Estimated by a model fitted to DFT

| Crystal | Theory | Remark | Work of separation [J/m²] |
|---|---|---|---|
| tetragonal Tb2O2Te (103) with a trigonal Ni2In3 (0001) overlayer | ML-predicted r2SCAN+rVV10 | this method failed a lab check: work of separation | 0.9 |
| cubic CdTe (110) with an orthorhombic LaRh (010) overlayer | ML-predicted r2SCAN+rVV10 | this method failed a lab check: work of separation | 1.22 |
| CsCl-type NdHg (110) with a rutile IrO2 (100) overlayer | ML-predicted r2SCAN+rVV10 | - | 4.32 |
| NiAs-type RhTe (10-10) with a monoclinic Pd7Se2 (001) overlayer | ML-predicted r2SCAN+rVV10 | - | 1.61 |
| monoclinic TiS3 (001) with a cubic C (100) overlayer | ML-predicted r2SCAN+rVV10 | - | 1.02 |
| P63/mmc Ta2GaC(0001) on I4/m Ga2Te5(101) | ML-predicted r2SCAN+rVV10 | this method failed a lab check: work of separation | 3.02 |
| FeB-type ZrGe (001) with a fcc Al (111) overlayer | ML-predicted r2SCAN+rVV10 | - | 1.87 |
| V(110) on YF3(111) (β-YF3 structure) | ML-predicted r2SCAN+rVV10 | this method failed a lab check: a work of adhesion's change between two substrates | 1.14 |
| fcc Au (100) with a hexagonal Cr2AlC (10-10) overlayer | ML-predicted r2SCAN+rVV10 | - | 2.02 |
| tetragonal LaCuOSe (101) with a trigonal SrMg2Sb2 (0001) overlayer | ML-predicted r2SCAN+rVV10 | - | 0.88 |
| orthorhombic ZnGeN2 (100) with an α-Ti3AlC2 (0001) overlayer | ML-predicted r2SCAN+rVV10 | this method failed a lab check: work of separation | 4.19 |
| rutile IrO2 (100) with a cubic CoGa (110) overlayer | ML-predicted r2SCAN+rVV10 | - | 2.49 |
| cubic RbAu (110) with a β-Mo2N (101) overlayer | ML-predicted r2SCAN+rVV10 | this method failed a lab check: work of separation | 1.64 |
| C2/c ZnSiO3(110) on Fm-3m Ar(111) | ML-predicted r2SCAN+rVV10 | - | 0.17 |
| C2/m Pt3Si(110) on P63/mmc Ta4AlC3(0001) | ML-predicted r2SCAN+rVV10 | - | 5.23 |
| I41md NbAs(001) on I4/mmm BaO2(001) | ML-predicted r2SCAN+rVV10 | this method failed a lab check: work of separation | 4.34 |
| cubic YN (100) with a cubic ZrRh3 (100) overlayer | ML-predicted r2SCAN+rVV10 | this method failed a lab check: work of separation | 2.2 |
| Sb (0001)/TaC (001) interface | ML-predicted r2SCAN+rVV10 | this method has passed no lab check, and failed one on pairs that react | 0.75 |
| fcc Pb (111) with a cubic TiRu (110) overlayer | ML-predicted r2SCAN+rVV10 | - | 2.43 |
| cubic Si (111) with a cubic PrB6 (111) overlayer | ML-predicted r2SCAN+rVV10 | this method failed a lab check: work of separation | 1.95 |
| Fm-3m DyH2(111) on P-6m2 InSe(0001) | ML-predicted r2SCAN+rVV10 | this method failed a lab check: work of separation | 0.74 |
| Cmcm FeAl6(111) on P213 PdGa(100) | ML-predicted r2SCAN+rVV10 | - | 2.65 |
| C15 YNi2 (111) with a tetragonal TaO2 (100) overlayer | ML-predicted r2SCAN+rVV10 | - | 2.14 |
| Fm-3m NdSe(100) on Pm-3m MgPd(100) | ML-predicted r2SCAN+rVV10 | - | 1.89 |